Surrogate-model predictions

- HfZrO4 (Pc), 1NN complex of the Zr vacancy with a vacancy left by a missing Hf atom, an ordered alloy: estimated HSE06 (remark: shallow levels aren't counted) ε(-2/-3) − E_V 2 eV
- bixbyite Y2O3, beryllium interstitial beside nitrogen in place of one oxygen atom: estimated HSE06 (remark: shallow levels aren't counted) +2/+1 thermodynamic level (from VBM) 1.15 eV
- zinc-blende GaP (F-43m), Ni on Ga's site next to interstitial vanadium (V, which isn't a vacancy): ML-predicted HSE06 hybrid DFT (remark: shallow levels aren't counted) (0/+) level relative to the valence band maximum 1 eV
- 4H-SiC (P63mc), titanium on the silicon site next to interstitial sodium: ML-predicted HSE06 (remark: shallow levels aren't counted) transition level above valence band (+1/0) 2.44 eV
- Si2N2O (Cmc21), complex of a Cd_Si substitution and Sr at a Si site: surrogate HSE06 (remark: shallow levels aren't counted) -1/-2 level, VBM-referenced 2.39 eV
- silicon, Co atom at an interstitial site beside Au on the Si site: surrogate HSE06 (remark: shallow levels aren't counted) E(0/-1) − E_VBM 0.76 eV
- cuprite Cu2O, nearest-neighbour pair of one Nb atom in place of a host Cu atom and Lu occupying one Cu site: ML-predicted HSE06 (remark: shallow levels aren't counted) thermodynamic charge transition level (+4/+3) from the valence band 0.13 eV
- quartz-type GeO2, Cu interstitial directly beside N occupying one O site: ML-predicted HSE06 (remark: shallow levels aren't counted) +2/+1 level, VBM-referenced 0.9 eV
- monoclinic ZrO2, substitutional O on the Zr sublattice next to interstitial H: ML-HSE06 (remark: shallow levels aren't counted) transition level above valence band (-4/-5) 4.83 eV
- bulk hexagonal BN, nearest-neighbor pair of a N vacancy and an Ag_B substitution: ML-estimated HSE06 (remark: shallow levels aren't counted) location of ε(+1/0) above the valence band edge 0.8 eV
- beta-Ga2O3, nearest-neighbor pair of interstitial Be and a Ti_Ga substitution: estimated HSE06 (remark: shallow levels aren't counted) transition level above valence band (+3/+2) 2.74 eV
- w-AlN, Zn at an Al site beside As replacing an Al atom: ML-HSE06 (remark: shallow levels aren't counted) +1/-1 level relative to the VBM 3.66 eV
- α-quartz SiO2, B-on-Si substitution as a nearest neighbour of As substituting for O: ML-HSE06 (remark: shallow levels aren't counted) position of the +2/+1 level above the VBM 1.38 eV
- alpha-Al2O3, Mn on Al's site next to Ti on Al's site: surrogate HSE06 (remark: shallow levels aren't counted) position of the -1/-2 level above the VBM 6.8 eV
- C (Fd-3m), Mg substituting for C paired with a Sr_C substitution: ML-estimated HSE06 (remark: shallow levels aren't counted) transition level above valence band (+1/0) 1.4 eV
- polar orthorhombic HfO2, Cu interstitial as a nearest neighbour of the In-on-Hf substitution: ML-HSE06 (remark: shallow levels aren't counted) ε(-3/-4) − E_V 5.99 eV
- wurtzite ZnO, nearest-neighbor pair of a Si atom occupying an O site and substitutional Ag on the Zn sublattice: ML-HSE06 (remark: shallow levels aren't counted) ε(0/-1) − E_V 2.04 eV
- zinc-blende SiGe, nearest-neighbour pair of a single Au atom replacing Si and S occupying one Ge site, an ordered alloy: surrogate HSE06 (remark: shallow levels aren't counted) transition level above valence band (0/-1) 0.77 eV
- 2H-MoS2 (P63/mmc), complex of a Mo vacancy and interstitial O: estimated HSE06 (remark: shallow levels aren't counted) E(0/-1) − E_VBM 0.4 eV
- β-Si3N4, nearest-neighbor pair of Te replacing a N atom and substitutional Be on the Si sublattice: ML-HSE06 (remark: shallow levels aren't counted) ε(+2/+1) − E_V 0.72 eV
- diamond-cubic Ge (Fd-3m), S on Ge's site next to interstitial Cr: estimated HSE06 (remark: shallow levels aren't counted) location of ε(+2/+1) above the valence band edge 0.13 eV
- zinc-blende ZnS, one O atom in place of a host S atom directly beside one Ag atom in place of a host Zn atom: ML-HSE06 (remark: shallow levels aren't counted) thermodynamic 0/-1 level above the valence band 0.72 eV
- 2H-WSe2, H interstitial and substitutional Ti on the W site side by side: ML-HSE06 (remark: shallow levels aren't counted) thermodynamic charge transition level (0/-1) from the valence band 0.25 eV
- rutile SnO2, La on Sn's site next to N on O's site: ML-HSE06 (remark: shallow levels aren't counted) +3/+2 ionization level above the VBM 1.21 eV